ML estimates for possibly hypothetical materials

Calculations on the (021) face of manganese chromium carbide (MnCrC<sub>2</sub>) (Pmmn) with ML-DFT-r2SCAN yield a work function of 4.28 eV.

Calculations on the (10-10) surface of Cr2Ga2C (P63/mmc) with ML-r²SCAN+rVV10 yield a work function of 4.41 eV.

With ML-DFT-r2SCAN, we obtain for the (01-15) face of Hf-Nb-Mo compound Hf<sub>2</sub>NbMo<sub>3</sub> (R-3m) a work function of 3.86 eV.

With ML-DFT-r2SCAN, we obtain for the (10-12) face of hafnium rhenium boride (HfReB<sub>4</sub>) (P6/mmm) a work function of 4.55 eV.

With ML-r²SCAN+rVV10, we obtain for the (010) face of bismuth palladium oxide (BiPd<sub>3</sub>O<sub>6</sub>) (Cmmm) a work function of 5.27 eV.

With ML-r²SCAN+rVV10, we obtain for the (012) surface of Mo5W4 (P21212) a work function of 4.28 eV.

With ML-DFT-r2SCAN, we obtain for the (001) surface of Zn3Cu2Si3Ru4 (Cmmm) a work function of 4.32 eV.

Calculations on the (101) face of Sc-Ru-Ga compound ScRuGa (Imma) with ML-DFT-PBEsol yield a work function of 3.44 eV.